Estimated by a model fitted to DFT

At the ML-estimated r2SCAN+rVV10 level, Pnma LaInO3(100) on F-43m AlAs(110) shows a work of separation of 1.89 J/m². At the ML-estimated r2SCAN+rVV10 level, the LaYO3 (001) (Pnma)/InGaAs2 (112) (P-4m2) [zincblende (110)] interface shows a work of separation of 1.28 J/m². According to ML-estimated r2SCAN+rVV10, Cmce Ga(001) on Fm-3m Co(100) has a work of separation of 3.42 J/m². According to ML-estimated r2SCAN+rVV10, the Cu (111) (Fm-3m)/Fe (111) (Im-3m) interface has a work of separation of 3.39 J/m². At the ML-estimated r2SCAN+rVV10 level, W (110) on a LiYF4 (101) substrate (remark: this method failed a lab check: a work of adhesion's change between two substrates) shows a work of separation of 0.58 J/m². At the ML-estimated r2SCAN+rVV10 level, the Zr3GeO8 (001) (I-42m)/LiZnN (110) (F-43m) interface shows a work of separation of 1.19 J/m². At the ML-estimated r2SCAN+rVV10 level, Na (110) on a BeO (11−20) substrate (remark: this method failed a lab check: a work of adhesion's change between two substrates) shows a work of separation of 0.35 J/m². According to ML-estimated r2SCAN+rVV10, the PbBrF (001) (P4/nmm)/Ba3TiS5 (001) (I4/mcm) interface has a work of separation of 0.71 J/m². According to ML-estimated r2SCAN+rVV10, the SrSn2As2 (0001) (R-3m)/Te (10-10) (P3121) interface (remark: this method failed a lab check: work of separation) has a work of separation of 0.31 J/m². At the ML-estimated r2SCAN+rVV10 level, the LaYO3 (001) (Pnma)/BaBiO3 (111) (C2/m) interface shows a work of separation of 1.76 J/m². According to ML-estimated r2SCAN+rVV10, P4/mmm TiAlN2(001) [rock salt (100)] on Cmcm BaZnOS(010) (remark: this method failed a lab check: work of separation) has a work of separation of 0.9 J/m². According to ML-estimated r2SCAN+rVV10, the Li (110) (Im-3m)/Nb3Si (110) (P42/n) interface has a work of separation of 1.93 J/m². According to ML-estimated r2SCAN+rVV10, the LiCl (100) (Fm-3m)/ScN (100) (Fm-3m) interface has a work of separation of 0.43 J/m². At the ML-estimated r2SCAN+rVV10 level, the LaMg (100) (Pm-3m)/SiC (100) (F-43m) interface (remark: this method failed a lab check: work of separation) shows a work of separation of 4.24 J/m². According to ML-estimated r2SCAN+rVV10, the B6P (0001) (R-3m)/SrZnO2 (001) (Pnma) interface has a work of separation of 2.93 J/m². According to ML-estimated r2SCAN+rVV10, P63/mmc Zr3Al3C5(0001) on Fdd2 PtF4(100) (remark: this method failed a lab check: work of separation) has a work of separation of 4.21 J/m². At the ML-estimated r2SCAN+rVV10 level, the PdTe (0001) (P63/mmc)/Bi2Se3 (0001) (R-3m) interface (remark: this method failed a lab check: work of separation) shows a work of separation of 0.83 J/m². At the ML-estimated r2SCAN+rVV10 level, the NaInSe2 (01-12) (R-3m)/RbSmO2 (10-14) (R-3m) interface shows a work of separation of 0.48 J/m². At the ML-estimated r2SCAN+rVV10 level, Fm-3m Ni(111) on Fm-3m Cs2SnCl6(111) (remark: this method failed a lab check: work of separation) shows a work of separation of 0.88 J/m². At the ML-estimated r2SCAN+rVV10 level, the Pt (110) (Fm-3m)/K2MgH4 (001) (I4/mmm) interface (remark: this method failed a lab check: work of separation) shows a work of separation of 2.01 J/m². According to ML-estimated r2SCAN+rVV10, the Cu3Al (001) (Pmmn)/CaMoO4 (101) (I41/a) interface (remark: this method failed a lab check: work of separation) has a work of separation of 0.86 J/m². According to ML-estimated r2SCAN+rVV10, the W2C (010) (Pbcn)/ZnSb (100) (Pbca) interface (remark: this method failed a lab check: work of separation) has a work of separation of 2.37 J/m². According to ML-estimated r2SCAN+rVV10, R-3c LaCuO3(11-20) on F-43m GaSb(110) (remark: this method failed a lab check: work of separation) has a work of separation of 1.58 J/m². At the ML-estimated r2SCAN+rVV10 level, the PtSn (10-11) (P63/mmc)/CuAlTe2 (001) (I-42d) interface (remark: this method failed a lab check: work of separation) shows a work of separation of 1.07 J/m². According to ML-estimated r2SCAN+rVV10, the NbRh3 (110) (Pm-3m)/ZrMo2 (110) (Fd-3m) interface has a work of separation of 5.78 J/m². According to ML-estimated r2SCAN+rVV10, the ScGe (111) (Cmcm)/Ta3AlC2 (0001) (P63/mmc) interface has a work of separation of 3.62 J/m². At the ML-estimated r2SCAN+rVV10 level, the MoP (10-11) (P-6m2)/Tl (0001) (P63/mmc) interface shows a work of separation of 1.88 J/m². According to ML-estimated r2SCAN+rVV10, Zn (0001) on a Ta2O5 (100) substrate (remark: this method failed a lab check: a work of adhesion's change between two substrates) has a work of separation of 0.45 J/m². According to ML-estimated r2SCAN+rVV10, Nb (110) on a BaSO4 (100) substrate (remark: this method failed a lab check: a work of adhesion's change between two substrates) has a work of separation of 0.86 J/m². At the ML-estimated r2SCAN+rVV10 level, the Ir (100) (Fm-3m)/CsBr (100) (Pm-3m) interface (remark: this method failed a lab check: work of separation) shows a work of separation of 0.71 J/m². At the ML-estimated r2SCAN+rVV10 level, Pnma IrSi(011) on Fd-3m ZrMo2(100) shows a work of separation of 4.64 J/m². At the ML-estimated r2SCAN+rVV10 level, Ga (010) on an Al-terminated AlB2 (0001) substrate (remark: this method has passed no lab check, and failed one on pairs that react) shows a work of separation of 1.75 J/m².